Properties predicted by machine learning for possibly hypothetical materials (not calculations)

Compound	Symmetry	Case	Theory	Remark	Result
monoclinic CdCu<sub>2</sub>Cs<sub>2</sub>Br<sub>6</sub>	C2/m	-	ML-r²SCAN+rVV10	-	mean electron mass 0.4 electron masses
Cd(H2TaO2)2	C2/c	(201) surface	ML-r²SCAN+rVV10	-	surface energy 0.8 J/m²
crystalline ZrMoN<sub>2</sub>/a-HfO<sub>2</sub> stack, with 7 O/nm² at the interface	-	-	ML-r2SCAN	a learned potential made the glass; this method failed a lab check	effective work function 4.9 eV
tetragonal Zn<sub>2</sub>GeSiP<sub>4</sub>	I-4	(120) surface plane	ML-r²SCAN+rVV10	-	surface energy 1.2 J/m²
orthorhombic SnIn<sub>2</sub>S<sub>4</sub>	Pnma	Mn replacing Sn (Mn<sub>Sn</sub>), at the chemical potential limit most favorable to the defect	ML-r²SCAN with HSE06 band edges	further charges may be stable	formation energy with Fermi level in mid gap 0.6 eV
cubic Co<sub>6</sub>Y<sub>12</sub>Te	Im-3	-	ML-r2SCAN	-	shear modulus 29 GPa
Lu3Si5 on diamond(111)	-	-	ML-r2SCAN	-	interface energy 2.7 J/m²
Si0.09375Ge0.90625/Si0.5Ge0.5 on Si(001)	-	-	ML-HSE06 + SOC	this method failed a lab check	hole barrier from the first layer into the second 0.4 eV